Estimated by a model fitted to DFT

compound & functional & remark & work of separation [J/m²] \\
\hline
Cu(001) on Bi2O3(010) (bismite structure) & surrogate r2SCAN+rVV10 & this method failed a lab check: a work of adhesion's change between two substrates & 0.93 \\